## Hg in hcp Co at 650 K
ML-r2SCAN results
free energy of segregation to grain boundaries: -0.63 eV

## solid solution of gallium in ruthenium at a temperature of 550 K
ML-r2SCAN results
free energy of segregation to grain boundaries: -0.53 eV

## solid solution of thallium in copper at a temperature of 850 K
ML-r2SCAN results
free energy of segregation to grain boundaries: -0.72 eV

## solid solution of zirconium in aluminum at a temperature of 600 K
ML-r2SCAN results
free energy of segregation to grain boundaries: -0.44 eV

## solid solution of hydrogen in palladium at a temperature of 650 K
ML-r2SCAN results
free energy of segregation to grain boundaries: -0.12 eV

## solid solution of iodine in molybdenum at a temperature of 400 K
ML-r2SCAN results
free energy of segregation to grain boundaries: -1.78 eV

## Mn in Ag at 600 K
ML-r2SCAN results
free energy of segregation to grain boundaries: -0.01 eV

## P in Al at 400 K
ML-r2SCAN results
free energy of segregation to grain boundaries: -0.63 eV